* amorphous Zr56Sn13Se18Te13: ML-r²SCAN+rVV10 (remark: a learned potential made the glass) tensile modulus 77 GPa
* a-Hf–Ca–Al–Zr–O (11.9 at.% Hf, 11.2 at.% Ca, 8.5 at.% Al, 6.9 at.% Zr and 61.5 at.% O): ML-r²SCAN+rVV10 (remark: a learned potential made the glass) tensile modulus 116 GPa
* amorphous Ge33Ga14Se53: ML-r²SCAN+rVV10 (remark: a learned potential made the glass) tensile modulus 31.8 GPa
* a-Al–Ta–O (23.2 at.% Al, 12 at.% Ta and 64.8 at.% O): ML-r²SCAN+rVV10 (remark: a learned potential made the glass) tensile modulus 128 GPa
* amorphous In38As38Al15Zn9 oxide: ML-r²SCAN+rVV10 (remark: a learned potential made the glass) tensile modulus 90 GPa
* amorphous Bi73N16C7H4 at 2.535 g/cm³: ML-r²SCAN+rVV10 (remark: a learned potential made the glass) tensile modulus 53 GPa
* a-SiB<sub>1.174</sub> (ρ = 2.021 g/cm³): ML-r²SCAN+rVV10 (remark: a learned potential made the glass) tensile modulus 124 GPa
* a-SrSbTe (atomic ratio Sr:Sb:Te = 17:41:42): ML-r²SCAN+rVV10 (remark: a learned potential made the glass) tensile modulus 25.0 GPa